Rough figures, taken from calculations and perturbed at random

The F-Be pair (Fᵢ–Be_Ga) in wurtzite GaN was studied in approximate DFT-HSE06 (remark: Be_Ga–F_i can rearrange into a lower defect; F_i can rearrange into a lower defect), where its complex binding energy ((Be_Ga–Fᵢ)× from Be_Ga′ + Fᵢ•, energy cost of separating the pair) equals 1.99 eV.